Q: What does ML-DFT (r2SCAN) give for Au/Na site exchange in Na2AuN (Cmcm) (charge: 0)?
A: The energy to exchange two nearby atoms is 1.68 eV.

Task: estimate the ML-r2SCAN+U result for MnMoI5·2H2O (Imma).
Answer: formation energy -0.79 eV/atom

Task: estimate the ML-DFT (r2SCAN) result for Nb3Cu on top of a-HfO2, interfacial oxygen 2 nm⁻² (remark: a learned potential made the glass; this method failed a lab check).
Answer: effective work function 3.93 eV

Q: What does ML-r2SCAN+rVV10 give for the FeOSe2 bilayer (remark: this method failed a lab check)?
A: The work of separation is 0.344 J/m².

Q: What does ML-r2SCAN+rVV10 give for the Nb2CS2–single-layer antimonene interface?
A: The unrelaxed work of separation is 0.30 J/m².

Q: What does ML-HSE06 + SOC give for the junction between Si and Ga0.6875Al0.3125As, strained to GaAs (110) (remark: this method failed a lab check)?
A: The hole barrier from the first layer into the second is 0.10 eV.

Q: What does ML-r2SCAN+rVV10 give for NbCoB (Cmcm)?
A: The bulk modulus is 249 GPa.

Q: What does ML-r2SCAN+rVV10 give for the (001) surface of K3Rb2Al5Se10 (Pbca)?
A: The ionization potential is 4.66 eV.

Task: estimate the ML-r2SCAN, quasi-harmonic to first order result for NaCuPaS3 (Imm2).
Answer: mean linear thermal expansion at 300 K by r2SCAN 16.6 10⁻⁶/K

Q: What does ML-PBE0 give for Sr3O2(SO4) (P21/m)?
A: The electronic permittivity is 2.69.

Q: What does ML-DFT (r2SCAN) give for an amorphous SiO2/HfO2 gate stack with 50% Sm–50% B oxide dipole layer (remark: a learned potential made the glass; this method failed a lab check; the HfO2 is largely crystalline)?
A: The threshold shift is -0.337 V.

Task: estimate the ML-DFT (r2SCAN) result for Ca2MnCr3Fe6Sb3 (P4mm).
Answer: bulk modulus 71 GPa

Q: What does ML-hybrid DFT (HSE06) give for amorphous Al62Si29Y9 oxide (remark: a learned potential made the glass)?
A: The predicted gap with tail states is 5.53 eV.

Task: estimate the ML-DFT (r2SCAN) result for a Th2Ge2TaN7(100) slab (P-421m).
Answer: surface energy 1.60 J/m2

Task: estimate the ML-DFT (r2SCAN) result for RbH2PO3 (P21/c).
Answer: formation energy -1.70 eV/atom

Q: What does ML-r2SCAN+U give for CoW2Sb2O10 (C2/c)?
A: The electron effective mass is 2.48 m_e.